C19H13CoNO5 (C2/c) by ML-r²SCAN+rVV10 → formation energy -0.3 eV/atom